Please note that all values here are machine-learned estimates of the indicated method's results, not actual calculations or measurements. Some random noise has been added.

With the surrogate DFT-HSE06 functional, the binding energy Eb (energy cost of separating the pair) for neutral defects for a pair made of Zn replacing Ge and Mg replacing Ge in zinc-blende GeSi (long-range-ordered alloy) works out to about 0.91 eV.
The value we adopt for the surrogate DFT-HSE06 binding energy (positive if they attract) (between neutral defects) of a complex of a silver interstitial and a single vacancy in Si-I is 4.1 eV.
Using surrogate DFT-HSE06, we find that the E_b (energy cost of separating the pair) for neutral defects for interstitial vanadium paired with F incorporated on the Ge sublattice in zinc-blende Si0.5Ge0.5 (F-43m, chemically ordered alloy) is about 2.3 eV.
In the case of the (Mn$_{\mathrm{Ge}}$–Au$_{\mathrm{i}}$) defect complex in diamond-cubic germanium (Fd-3m, No. 227), the binding energy of the complex for neutral pair from neutral constituents (energy cost of separating the pair) from surrogate DFT-HSE06 is 1.49 eV.
Using surrogate DFT-HSE06, we find that the binding energy of the added interstitial for an interstitial S atom trapped by a vacancy whose nearest neighbours include four Te in diamond cubic elemental silicon (Fd-3m, #227) (remark: all defects neutral) is about 0.4 eV.
Checked the surrogate DFT-HSE06 binding energy (positive if they attract) (between neutral defects) for the Be(Ge)–W(i) center in Ge and got 2.0 eV.
Checked the surrogate DFT-HSE06 binding energy Eb for neutral pair from neutral constituents (> 0 is attractive) for interstitial Hf next to interstitial Na in diamond-cubic Ge (Fd-3m) and got 0.9 eV.
As for the defect in α-Ge made by adding an interstitial vanadium atom to a vacant site bordered by three Ga in substitutional positions, the interstitial binding energy (relative to the existing neutral cluster and a distant neutral interstitial, positive if bound) with surrogate DFT-HSE06 comes out at 2.5 eV.
Next is the Au interstitial trapped by the In2V complex in diamond-cubic Ge (Fd-3m) (remark: all defects neutral), where surrogate DFT-HSE06 puts the incremental interstitial binding energy at about 3.6 eV.
The binding energy (positive if they attract) (between neutral defects) for an interstitial S atom adjacent to S on a lattice site in diamond-cubic germanium (Fd3̄m), according to surrogate DFT-HSE06, is about 1.4 eV.
With the surrogate DFT-HSE06 functional, the binding energy Eb for neutral defects (positive means attraction) for a nearest-neighbor H_Ge–Mg_Ge pair in zincblende Si0.5Ge0.5 (ordered alloy phase) works out to 2.1 eV.
The surrogate DFT-HSE06 pair binding energy (neutral pair from neutral constituents, isolated defects minus complex) for a Cl–Fe defect pair (Cl_{i}–Fe_{Ge}) in germanium is 1.05 eV.
For one Ni atom in an interstitial position added to a vacancy decorated with four C on adjacent substitutional sites in diamond cubic Si (Fd-3m), the capture energy (drop in energy on adding one neutral interstitial to the neutral cluster) at the surrogate DFT-HSE06 level of theory is 1.4 eV.
What does surrogate DFT-HSE06 give for the incremental binding energy (separate cluster and interstitial minus the combined complex, all neutral) of the N_i defect bound to a vacancy decorated with one B on adjacent substitutional sites in diamond-cubic germanium? about 3.0 eV.
In this work, the binding energy (positive means attraction) for neutral pair from neutral constituents for the Sb_Ge-Nb_i associate in germanium at the surrogate DFT-HSE06 level is 0.44 eV.
Note that the surrogate DFT-HSE06 Eb for neutral pair from neutral constituents (> 0 is attractive) for Ru on Si's site next to interstitial Mn in diamond cubic Si (Fd-3m) is about 1.79 eV.
With the surrogate DFT-HSE06 functional, the complex binding energy (neutral defects, positive means attraction) for a nearest-neighbor In_{Si}–Cd_{Si} pair in Si (silicon) works out to 0.3 eV.
